Estimated by a model fitted to DFT

* V<sub>3</sub>B<sub>2</sub>(201)/NaCl(100) interface: ML-predicted r2SCAN+rVV10 (remark: this method failed a lab check: work of separation) separation work 0.57 J/m^2
* I4/mmm SrGa4(101) on P-3m1 TiS2(0001): ML-predicted r2SCAN+rVV10 (remark: this method failed a lab check: work of separation) separation work 1.34 J/m^2
* NaF(100)/Ca<sub>2</sub>AsI(0001) interface: ML-predicted r2SCAN+rVV10 separation work 0.14 J/m^2
* GaO<sub>2</sub>H(100)/Si<sub>2</sub>CN<sub>4</sub>(100) interface: ML-predicted r2SCAN+rVV10 separation work 1.37 J/m^2
* Y<sub>3</sub>Ge<sub>5</sub>(001)/Al(100) interface: ML-predicted r2SCAN+rVV10 separation work 2.05 J/m^2
* ZrO<sub>2</sub>(001) (tetragonal zirconia type)–Tl(0001) interface: ML-predicted r2SCAN+rVV10 (remark: this method failed a lab check: a work of adhesion's change between two substrates) ideal work of separation (W<sub>sep</sub>) 0.47 J/m^2
* P63/mmc WSe2(0001) on R-3m KNdS2(10-14): ML-predicted r2SCAN+rVV10 separation work 0.3 J/m^2
* V<sub>2</sub>GaC(10-10)/FeAl<sub>6</sub>(100) interface: ML-predicted r2SCAN+rVV10 separation work 1.92 J/m^2
* Cs(100)/Ca<sub>4</sub>Al<sub>6</sub>O<sub>13</sub>(100) interface: ML-predicted r2SCAN+rVV10 (remark: this method failed a lab check: work of separation) separation work 0.53 J/m^2
* InVO<sub>4</sub>(010)/KLaO<sub>2</sub>(0001) interface: ML-predicted r2SCAN+rVV10 separation work 0.68 J/m^2
* TaBO<sub>4</sub>(100)/AgBr(110) interface: ML-predicted r2SCAN+rVV10 separation work 1.09 J/m^2
* Ta(100)/cubic LaAlO<sub>3</sub>(100) interface: ML-predicted r2SCAN+rVV10 (remark: this method failed a lab check: work of separation) separation work 2.08 J/m^2